Approximate values from a learned model (not simulated directly)

Calculations on the (111) surface of La6As2Se3S (C2/m) with an ML model of the study of adsorption in HSE06+D4 (starting from r2SCAN+rVV10's structures) yield an adsorption energy of O by HSE06+D4 of -1.63 eV.